Machine-learning estimates, not calculations

With ML-estimated HSE06, we obtain for the nearest-neighbour configuration of Nb substituting for Zn and a single Mg atom replacing Zn in wurtzite ZnO a neutral binding energy of 0.01 eV.

With estimated HSE06, we obtain for a single Li interstitial adjacent to the C_i defect in hexagonal GaN a binding energy evaluated at the conduction band's bottom of 1.34 eV.

With ML-estimated HSE06, we obtain for substitutional P on the La site as a nearest neighbour of the S-on-O substitution in hexagonal La2O3 a binding energy (positive if they attract) (P_La(-3) + S_O(0) → P_La–S_O(-3)) of 1.26 eV.

With estimated HSE06, we obtain for As on Si's site next to interstitial Na in α-quartz SiO2 a binding energy (positive if they attract) (As_Si(-1) + Na_i(+1) → As_Si–Na_i(0)) of 1.65 eV.

With estimated HSE06, we obtain for a complex of C replacing an O atom and a Se_O substitution in alpha-Al2O3 in R-3c a charge-neutral pair binding energy of 1.3 eV.

Calculations on Si in place of one Zr atom beside substitutional In on the Zr sublattice in monoclinic ZrO2 in P21/c with ML-predicted HSE06 yield a charge-conserving binding energy for In_Zr(-1) + Si_Zr(-1) → In_Zr–Si_Zr(-2) of 0.12 eV.

Calculations on zinc at a silicon site beside aluminum at a hafnium site in HfSiO4 in I41/amd with estimated HSE06 yield a binding energy of the complex formed via Al_Hf(0) + Zn_Si(0) → Al_Hf–Zn_Si(0) of 1.13 eV.

Calculations on substitutional Ag on the Si sublattice next to Ag at a Si site in silicon with ML-estimated HSE06 yield a binding energy of the complex formed via Ag_Si(-1) + Ag_Si(-1) → Ag_Si–Ag_Si(-2) of 1.55 eV.

With ML-predicted HSE06, we obtain for the P monovacancy directly beside the N_P substitutional defect in zinc-blende InP a binding energy of the pair in charge state +1 of 0.14 eV.

Calculations on lanthanum replacing a magnesium atom beside carbon substituting for oxygen in rock-salt MgO with ML-estimated HSE06 yield a binding energy associated with C_O(0) + La_Mg(+1) → C_O–La_Mg(+1) of 0.35 eV.

With estimated HSE06, we obtain for O on Sb's site next to interstitial Sb in zinc-blende GaSb a binding energy (positive if they attract) (O_Sb(0) + Sb_i(+1) → O_Sb–Sb_i(+1)) of 1.12 eV.

Calculations on one O atom in an interstitial position and the Ba-on-Zn substitution side by side in zinc-blende ZnS with ML-predicted HSE06 yield an association energy for Ba_Zn(0) + O_i(-2) → Ba_Zn–O_i(-2) of 0.53 eV.